# Learned estimates of DFT results for materials that may not exist

We ran ML-r²SCAN on amorphous zirconium silicon barium oxide (Si/(Zr+Si+Ba) = 0.32, Ba/(Zr+Si+Ba) = 0.12) (remark: a learned potential made the glass) and found that its static dielectric constant is 14. We ran ML-r²SCAN on amorphous indium phosphorus oxide (P/(In+P) = 0.3) (remark: a learned potential made the glass) and found that its static dielectric constant is 12. We ran ML-r²SCAN on amorphous indium tungsten hafnium tin oxide (W/(In+W+Hf+Sn) = 0.18, Hf/(In+W+Hf+Sn) = 0.04, Sn/(In+W+Hf+Sn) = 0.03) (remark: a learned potential made the glass) and found that its static dielectric constant is 17. We ran ML-r²SCAN on amorphous hafnium scandium barium oxide (Sc/(Hf+Sc+Ba) = 0.23, Ba/(Hf+Sc+Ba) = 0.05) (remark: a learned potential made the glass) and found that its static dielectric constant is 19. When amorphous Si63Y37 oxynitride with 59% N is calculated with ML-r²SCAN (remark: a learned potential made the glass), the static dielectric constant is 13. When amorphous tantalum scandium hafnium oxide (Sc/(Ta+Sc+Hf) = 0.4, Hf/(Ta+Sc+Hf) = 0.17) is calculated with ML-r²SCAN (remark: a learned potential made the glass), the static dielectric constant is 20. We ran ML-r²SCAN on a-In-Bi-O (cation ratio In:Bi = 57:43) (remark: a learned potential made the glass) and found that its static dielectric constant is 21. When a-HfGeON (23.4 at.% Hf, 12.6 at.% Ge, 48 at.% O and 16 at.% N) is calculated with ML-r²SCAN (remark: a learned potential made the glass), the static dielectric constant is 17. When amorphous titanium zirconium bismuth oxide (Zr/(Ti+Zr+Bi) = 0.38, Bi/(Ti+Zr+Bi) = 0.18) is calculated with ML-r²SCAN (remark: a learned potential made the glass), the static dielectric constant is 27. When amorphous Zr66Lu16Si11Ir7 oxide is calculated with ML-r²SCAN (remark: a learned potential made the glass), the static dielectric constant is 19. We ran ML-r²SCAN on amorphous In26Ga23Se51 (remark: a learned potential made the glass) and found that its static dielectric constant is 17. When a-S-Te-Ga (36 at.% Te and 12 at.% Ga, balance S) is calculated with ML-r²SCAN (remark: a learned potential made the glass), the static dielectric constant is 20.